Values estimated by a neural network for materials that may not exist.

Within an ML model of the study of adsorption in HSE06+D4 (starting from r2SCAN's structures), the (100) surface plane of Fe-Ni-Pd compound Fe2Ni3Pd3 in Pmmm is found to have a HSE06-D4 Ead of H of -0.73 eV. The (021) surface plane of Hf-Zn-In compound Hf2Zn3In3 in Pmmm was studied in an ML model of the study of adsorption in HSE06 (starting from r2SCAN's structures), where its HSE06 adsorption energy of C equals 2.20 eV.